Estimated by a model fitted to DFT

Fm-3m ThN(111) on Pnma SnSe(100) was studied in surrogate r²SCAN+rVV10 (remark: this method failed a lab check: work of separation), where its interface separation energy equals 1.77 J/m².
Within surrogate r²SCAN+rVV10, P42/ncm AuI(001) on Fm-3m BaSe(100) is found to have an interface separation energy of 0.28 J/m².
orthorhombic titanium monosilicide (210) covered by hexagonal niobium digermanide (10$\bar{1}$0) was studied in surrogate r²SCAN+rVV10, where its interface separation energy equals 2.62 J/m².
Within surrogate r²SCAN+rVV10, cubic ZrCoBi(110) covered by cubic HfW$_{2}$(110) (remark: this method failed a lab check: work of separation) is found to have an interface separation energy of 3.75 J/m².
Within surrogate r²SCAN+rVV10, tungsten(100) (Im$\bar{3}$m) covered by orthorhombic Y$_{4}$C$_{5}$(010) is found to have an interface separation energy of 4.34 J/m².
Within surrogate r²SCAN+rVV10, cubic copper(I) iodide (110) covered by hexagonal niobium gallium carbide (0001) (remark: this method failed a lab check: work of separation) is found to have an interface separation energy of 1.96 J/m².
Within surrogate r²SCAN+rVV10, B-type pentoxide-type tantalum pentoxide (110) covered by bismuth(0001) (remark: this method failed a lab check: a work of adhesion's change between two substrates) is found to have a work of interfacial separation per unit area of 0.43 J/m².
cubic aluminum antimonide (110) covered by orthorhombic dinickel silicide (001) was studied in surrogate r²SCAN+rVV10 (remark: this method failed a lab check: work of separation), where its interface separation energy equals 2.13 J/m².
Within surrogate r²SCAN+rVV10, cubic zinc selenide (110) covered by tetragonal PZT 50/50 (100) [perovskite (110)] is found to have an interface separation energy of 0.81 J/m².
Within surrogate r²SCAN+rVV10, orthorhombic dicobalt silicide (100) covered by hexagonal yttrium disilicide (10$\bar{1}$1) is found to have an interface separation energy of 3.92 J/m².
Within surrogate r²SCAN+rVV10, trigonal ditantalum nitride (10$\bar{1}$0) covered by orthorhombic Y$_{3}$Ge$_{4}$(001) is found to have an interface separation energy of 3.18 J/m².
cubic carbon(111) covered by rhombohedral chromium triiodide (0001) was studied in surrogate r²SCAN+rVV10, where its interface separation energy equals 0.81 J/m².
Within surrogate r²SCAN+rVV10, cubic PtIn$_{2}$(111) covered by cubic AuZn(100) is found to have an interface separation energy of 1.94 J/m².
Within surrogate r²SCAN+rVV10, rhombohedral KNdTe$_{2}$(0001) covered by cubic potassium sulfide (111) is found to have an interface separation energy of 0.48 J/m².
Within surrogate r²SCAN+rVV10, W(110) on V2C(110) (ζ-Fe2N structure) (remark: this method has passed no lab check, and failed one on pairs that react) is found to have a work of interfacial separation per unit area of 4.79 J/m².
hexagonal molybdenum disulfide (0001) covered by orthorhombic strontium bismuth tantalate (100) was studied in surrogate r²SCAN+rVV10, where its interface separation energy equals 0.3 J/m².